Learned estimates of DFT results (not calculations)

crystal	symmetry	case	method	result
Mg2Cu3B	P63/mmc	-	ML-r2SCAN	cohesive energy 3.62 eV/atom
CaGa5Al	P4/mmm	-	ML-r2SCAN	interband ε2 (1 eV) 50.6
NaSnBrF2	P21/m	-	ML-r²SCAN shifted to the HSE06 gap	predicted onset above band gap 0.252 eV
NaMg2GaTe4	Pnma	-	ML-DD-r²SCANH with spin-orbit coupling	excess of the least direct gap over the band gap by DD-r2SCANH 0.015 eV
RbGaP2O7	P-1	-	ML-r²SCAN shifted to the HSE06 gap	refractive index at long wavelengths 1.60
SrV4O8	P21/c	-	ML-r²SCAN+U	widest phonon gap 7 cm-1
Cs2SnIn2O6	P-3m1	T = 300 K	ML-r2SCAN	lattice thermal diffusivity 2.67 mm²/s
KSr(NO2)3	R3	-	ML-r2SCAN	size of hydrostatic d 0.91 pC/N
Y4Ga2CN	P-3m1	-	ML-r2SCAN	unscreened plasma energy of free electrons 3.32 eV
Ca6BaO8	Fm-3m	-	ML-r2SCAN	Young's modulus 137 GPa
In0.3125Al0.6875As0.75P0.25/Si0.15625Ge0.84375 on GaAs(001)	-	-	ML-HSE06+SOC	predicted second layer's gap 0.83 eV
Ba6CaMn2Mo3O18	I4/m	-	ML-r2SCAN	net moment 0.000 μB/atom